ML estimates (not calculations):

| compound | space group | case | functional | remark | result |
|---|---|---|---|---|---|
| Y3ScO6 | R-3 | F on O's site | ML-r²SCAN with HSE06 band edges | further charges may be stable | (0/-1) defect level above the top of the valence band 5.76 eV |
| Ca₁₅OsO₁₆ | Cmmm | - | ML-DFT-r2SCAN | - | shear modulus 79 GPa |
| R3̄m SrSn₂As₂(0001)/P4₂/mnm BeCl₂(101), coincidence cell 2 | - | - | ML-r²SCAN+rVV10 with HSE06 band edges | this method failed a lab check | Schottky barrier to the conduction band 2.03 eV |
| R3̄m Pt₃Te₄(0001)/F4̄3m GaSb(110) interface | - | - | ML-r²SCAN+rVV10 | this method failed a lab check | interfacial work of separation 0.36 J/m² |
| glassy Ta₁₃.₄Si₁₂.₈Mg₇.₄O₆₆.₄ | - | - | ML-DFT-r2SCAN | a learned potential made the glass | DC dielectric constant 9.8 |
| P21/m HfSe3(001) on F-43m NbRuSb(110) | - | - | ML-r²SCAN+rVV10 with HSE06 band edges | - | Ev(HfSe₃) - Ev(NbRuSb) -0.19 eV |
| CuGa₂AsSe₂ | Cmc2₁ | - | ML-DFT-r2SCAN | - | average electron effective mass 0.073 m₀ |
| LiTaCl₆ (2L) | - | - | ML-r²SCAN+rVV10 | this method failed a lab check | work of adhesion 0.212 J/m² |
| Cmcm Ta₃N₅(001)/Pnma SrGd₂O₄(100) interface | - | - | ML-r²SCAN+rVV10 | this method failed a lab check | interfacial work of separation 1.79 J/m² |
| amorphous Ta44Al40Ti16 oxide | - | - | ML-r²SCAN+rVV10 | a learned potential made the glass | volumetric mass density 5.76 g cm⁻³ |
| IrSn₂ deposited on H-terminated diamond(110) | - | - | ML-r²SCAN with HSE06 band edges | this method failed a lab check | Schottky barrier to the conduction band 4.91 eV |
| AgAl₃As₂Se₂ | P4̄m2 | Agᵢ migration, ion charge: 1, path: the easiest | ML-HSE06 on a learned potential's paths | - | diffusion barrier 0.12 eV |